Properties predicted by machine learning for possibly hypothetical materials (not calculations).

Within ML-r2SCAN on a learned potential's paths, Zn hopping between interstitial positions in ZnSc (Pm-3m, No. 221) (path: the easiest) is found to have an activation barrier for hopping of 0.18 eV. Cu hopping between interstitial positions in CuYCaSe2S (Cmcm, No. 63) (ion charge: 1, path: the easiest) was studied in ML-HSE06 on a learned potential's paths, where its activation barrier for hopping equals 0.32 eV.